Machine-learning estimates, not calculations

According to surrogate HSE06, Ag on Hf's site next to interstitial Co in HfO2 (Pca21) (remark: shallow levels aren't counted) has a -1/-2 ionization level above the VBM of 3.53 eV.
According to surrogate HSE06, substitutional Sc on the Hf site in the first coordination shell of Ta at a site normally held by Zr in Hf0.5Zr0.5O2 in hafnia's polar orthorhombic form, with Hf and Zr in alternate (001) planes has a complex binding energy with E_F at the host's own trapped hole's level of -0.08 eV.
At the surrogate HSE06 level, the S_Si-Mn_i pair in diamond cubic Si (remark: shallow levels aren't counted) shows a +2/+1 charge-state transition energy above the VBM of 0.12 eV.
According to estimated r2SCAN, Br_O bound to a nearest-neighbour O vacancy in charge state +3 in wurtzite BeO has a migration enthalpy of 3.09 eV.
According to estimated r2SCAN, the Ti_C-V_C pair carrying total charge -1 in SiC (4H) has a migration enthalpy of 4.8 eV.
According to ML-predicted HSE06, the Al monovacancy immediately neighbouring Sn on the Al sublattice in wurtzite AlN has a binding energy at E_F = the conduction band's bottom of -0.3 eV.
At the ML-predicted HSE06 level, vacancy-mediated P_As (V_As partner) in charge state +3 in GaAs (zinc-blende) shows a migration enthalpy of 2.08 eV.
At the ML-HSE06 level, one Te atom in place of a host O atom in the first coordination shell of Be occupying one In site in cubic In2O3 shows an association energy for Be_In(-1) + Te_O(0) → Be_In–Te_O(-1) of 1.16 eV.
According to surrogate HSE06, the nearest-neighbour configuration of the Sr-on-Al substitution and F at a site normally held by O in α-Al2O3 has a binding energy when E_F lies at the valence band's top of 0.09 eV.
At the ML-predicted HSE06 level, Cl at an O site paired with a C interstitial in MgO (Fm-3m) shows an energy released by the reaction Cl_O(+1) + C_i(+2) → Cl_O–C_i(+3) of -0.76 eV.
At the estimated HSE06 level, the C_Sn substitutional defect as a nearest neighbour of substitutional Si on the O site in rutile SnO2 (remark: shallow levels aren't counted) shows a thermodynamic +4/+2 level above the valence band of 1.67 eV.
According to ML-predicted HSE06, substitutional As on the O site and H at an interstitial site side by side in rutile TiO2 (remark: shallow levels aren't counted) has a (+8/+6) level measured from the valence band maximum of 1 eV.
At the surrogate HSE06 level, interstitial Ga next to interstitial N in wurtzite GaN (remark: shallow levels aren't counted) shows a +2/0 transition level relative to the CBM (downward) of 0.76 eV.
At the ML-predicted r2SCAN level, the interstitial Ge atom in charge state -2 in SiO2 (α-quartz) shows a kinetic barrier to long-range diffusion of 1.06 eV.
At the ML-estimated HSE06 level, a complex of Zn substituting for Si and a Si vacancy in sinoite (Si2N2O) (remark: shallow levels aren't counted) shows a thermodynamic charge transition level (+1/0) from the valence band of 0.83 eV.
At the ML-HSE06 level, the Nb_Zr-Si_O pair in monoclinic ZrO2 (P21/c) (remark: shallow levels aren't counted) shows a CBM-referenced depth of ε(-1/-2) of 0.67 eV.
According to surrogate HSE06, Ca at a site normally held by Ga with Ca on the Ga sublattice as its nearest neighbour in zinc-blende GaSb has a binding energy (positive if they attract) (Ca_Ga(-1) + Ca_Ga(-1) → Ca_Ga–Ca_Ga(-2)) of -0.33 eV.
According to ML-HSE06, a complex of substitutional Mg on the In site and Fe substituting for In at nearest-neighbour separation in zinc-blende InP has a binding energy when E_F lies at the conduction band's bottom of -0.3 eV.
At the estimated HSE06 level, Li at a site normally held by Zn with one Li atom in place of a host Zn atom as its nearest neighbour in zinc-blende ZnSe shows a binding energy (positive if they attract) (Fermi level at the valence band's top) of -0.1 eV.
According to surrogate r2SCAN, interstitial Ge in the +2 charge state in SnO (tetragonal) has a kinetic barrier to long-range diffusion of 0.96 eV.
According to ML-estimated HSE06, the Mg-on-Si substitution immediately neighbouring an extra Na atom between lattice sites in β-Si3N4 (remark: shallow levels aren't counted) has a position of the +1/0 level above the VBM of 0.1 eV.
According to estimated HSE06, the first-neighbour pair formed by an interstitial Ga atom and a vacancy left by a missing O atom in β-Ga2O3 (remark: shallow levels aren't counted) has a +1/-1 level relative to the VBM of 4.18 eV.
According to ML-predicted HSE06, the nearest-neighbour pair of a single W vacancy and one Mn atom in place of a host W atom in 2H-WSe2 (P63/mmc) has a binding energy for Mn_W(0) + v_W(-1) → Mn_W–v_W(-1) of 0.83 eV.
According to ML-predicted HSE06, interstitial iodine diffusion in InGaZnO4 (P2/m) (ordered crystalline, charge +1) has a long-range migration barrier of 0.78 eV.
According to surrogate HSE06, a complex of chlorine in place of one oxygen atom and a missing aluminum atom in rhombohedral LaAlO3 (R-3c) (remark: shallow levels aren't counted) has a transition level above valence band (+1/0) of 0.93 eV.